ML-r²SCAN+rVV10 gives Ba₃YAlS₆ (space group R3̄c, rhombohedral) a hole mass of 1.60 m_e.